Estimated by a model fitted to DFT

| Compound | Symmetry | System | Theory | Result |
|---|---|---|---|---|
| beta-Ga2O3 | C2/m | one Na atom in place of a host Ga atom directly beside N substituting for O | ML-predicted HSE06 | binding energy (positive if they attract) (Fermi level at the conduction band's bottom) -1.5 eV |
| α-quartz GeO2 | P3121 | Si on Ge's site next to Ti on Ge's site | ML-predicted HSE06 | binding energy (positive if they attract) (Fermi level at mid-gap) 0.01 eV |